According to ML-r2SCAN+rVV10, an Ag (001)/SrO-terminated SrTiO3 (001) stack (remark: this method failed a lab check) has an ideal work of separation (W_sep) of 0.7 J m⁻². At the ML-r2SCAN+rVV10 level, a Ni (001)/NiGe (011) stack (remark: this method failed a lab check) shows an ideal work of separation (W_sep) of 3.3 J m⁻². At the ML-r2SCAN+rVV10 level, Pd(111) on VB(101) (CrB structure) (remark: this method failed a lab check) shows an ideal work of separation (W_sep) of 4.3 J m⁻². At the ML-r2SCAN+rVV10 level, a Cd (0001)/Nb2C (01−11) stack (remark: this method failed a lab check) shows an ideal work of separation (W_sep) of 2.1 J m⁻².